We used a machine-learned model to estimate what the named method would give for every value below; these are not calculations or measurements. Some random noise has been added.

For an interstitial Fe atom at the interface of Si (110) with an overlayer of YCu5 (remark: an idealized interface), the energy of segregation (dopant at the optimal interface site minus dopant in the semiconductor) at the surrogate r2SCAN level of theory is -2.25 eV.
If surrogate r2SCAN is used for interstitial Fe at an interface site in the GdSi/SiGe (110) stack (remark: an idealized interface), the resulting segregation energy (minimum dopant energy over interface sites minus its energy within the semiconductor) is about -3.2 eV.
The surrogate r2SCAN data give the dopant segregation energy (best interface site relative to the semiconductor interior, negative if the interface is preferred) for a single Mg atom replacing Si sitting between the a-Ti0.8Si0.2O2 film and the SiGe (100) surface (remark: an idealized interface; a learned potential made the glass) as about -2.83 eV.
Using surrogate r2SCAN, we find that the best-site segregation energy (interface minus semiconductor interior) for an interstitial Zr atom at the junction of LaGe and Ge (100) (remark: an idealized interface) is -2.4 eV.
The predicted segregation energy for an extra vanadium atom between lattice sites at an interface site in the TiCr2/Si (111) stack (remark: an idealized interface), using surrogate r2SCAN, is -2.3 eV.
Our surrogate r2SCAN estimate of the segregation energy (dopant energy at the best interface site minus that inside the semiconductor) for the Sn_Ge substitutional defect at the plane of contact between Mo and Ge (111) (remark: an idealized interface) is -0.2 eV.
If surrogate r2SCAN is used for the Al_i defect where BaGe meets Si (100) (remark: an idealized interface), the resulting segregation energy per atom (most stable interface position minus a position inside the semiconductor) is about -1.8 eV.
The surrogate r2SCAN functional places the solute segregation energy (energy with the dopant at its preferred interface site less that with it in the semiconductor) for an interface between ScNi2Ga and Si (111) containing the Sc_i defect (remark: an idealized interface) at about -2.3 eV.
For interstitial Na at the interface of a-HfTiO4 on Si (100) (remark: an idealized interface; a learned potential made the glass), the segregation energy (negative when the best interface site is more stable than a site inside the semiconductor) at the surrogate r2SCAN level of theory is -3.1 eV.
For reference, the surrogate r2SCAN bulk-to-interface segregation energy for one Zr atom in an interstitial position at the interface of Nb on Ge (100) (remark: an idealized interface) is -2.5 eV.
When the S-on-Si substitution at the buried interface of Pd2B-covered Si (100) (remark: an idealized interface) is treated with surrogate r2SCAN, the bulk-to-interface segregation energy is -1.99 eV.
